Surrogate-model predictions

Q: What does ML-r2SCAN+rVV10 give for CaF2-type NiSi2(111) grown on trigonal SiTe2(01-11)?
A: The work of separation is 0.89 J/m².

Task: estimate the ML-r2SCAN+rVV10 result for Pm-3m HoHg(100) on P63mc AlN(11-20) (remark: this method failed a lab check: work of separation).
Answer: work of separation 2.82 J/m²

Q: What does ML-r2SCAN+rVV10 give for ζ-Fe2N-type V2C(010) grown on orthorhombic Pd3B(110)?
A: The work of separation is 4.19 J/m².

Q: What does ML-r2SCAN+rVV10 give for corundum-type Cr2O3(01-12) grown on monoclinic AlGa3N4(010) [wurtzite (11-20)]?
A: The work of separation is 3.16 J/m².